Predictions of a model fitted to DFT

At the ML-r²SCAN+rVV10 level, Mo(110)/Al-terminated LiAlO$_{2}$(101) (remark: this method failed a lab check) shows a work of interfacial separation per unit area of 2.06 J m⁻².